{"compound": "orthorhombic calcium ethanedioate (CaC2O4)", "space_group": "#53", "system": "point defect As_i, growth conditions most conducive to defect formation", "method": "ML-r²SCAN with HSE06 band edges", "remark": "further charges may be stable", "midgap formation energy [eV]": 3.15}
{"compound": "Ta5B6 contact to β-Ga2O3 (100)", "method": "ML-r²SCAN with HSE06 band edges", "remark": "this method failed a lab check", "n-type barrier height [eV]": 0.36}
{"compound": "Ti2CN", "space_group": "P4/mmm", "method": "ML-DFT (r2SCAN)", "electron-phonon resistivity at 300 K [μΩ cm]": 15.2}
{"compound": "Cu3Au(111) on HfGeO4(112) (scheelite structure)", "method": "ML-r²SCAN+rVV10 with HSE06 band edges", "n-type barrier height [eV]": 3.06}
{"compound": "tetragonal BaMn2OSe2", "space_group": "#123", "system": "for T = 300 K", "method": "ML-DFT (r2SCAN)", "isotopically pure lattice thermal conductivity [W/(m·K)]": 2.93}
{"compound": "triclinic C20Li26MnN4Pd12S2", "space_group": "#2", "method": "ML-r²SCAN+rVV10", "bulk elastic modulus [GPa]": 74}
{"compound": "HfB2 contact to InAs (100)", "method": "ML-DFT (r2SCAN)", "specific interfacial energy [J/m^2]": 1.81}
{"compound": "AuTaCoIr", "space_group": "F-43m", "system": "(110) surface", "method": "ML-DFT (r2SCAN)", "work function Φ [eV]": 4.85}